Machine-learning estimates, not calculations

Task: estimate the ML-estimated r2SCAN+rVV10 result for a film of SiO2(100) [I-42d] on InBO3(10-14).
Answer: interface separation energy 2.18 J/m²

Task: estimate the ML-estimated r2SCAN+rVV10 result for a film of Sb2S3(100) on AlAs(110).
Answer: interface separation energy 0.45 J/m²

Task: estimate the ML-estimated r2SCAN+rVV10 result for a film of ScSb(100) on Ti5Te4(110).
Answer: interface separation energy 0.56 J/m²

Q: What does ML-estimated r2SCAN+rVV10 give for Fm-3m TiC(100) on P-62m Pt2Ge(10-11)?
A: The interface separation energy is 2.76 J/m².